Machine-learning estimates (not calculations).

Crystal  Space group  Theory  Interband contribution to ε2 at 1 eV
orthorhombic PdNa6Ni5  Cmmm, #65  ML-DFT-r2SCAN  22.1
orthorhombic LaYPdGa  Amm2, #38  ML-DFT-r2SCAN  36.1
orthorhombic CaNiGe2  Cmcm, #63  ML-DFT-r2SCAN  20.9
orthorhombic LiNiPd  Imma, #74  ML-DFT-r2SCAN  40.5
tetragonal LaCo4Ge2  P42/mnm, #136  ML-DFT-r2SCAN  36.2
orthorhombic BaSr2Y3Ga4Ge2Pt6  Cmm2, #35  ML-DFT-r2SCAN  26.1
trigonal Hf2Fe6SnW26  P3m1, #156  ML-DFT-r2SCAN  52.5
rhombohedral Ir3AgBi8  R-3, #148  ML-r2SCAN+rVV10  40.6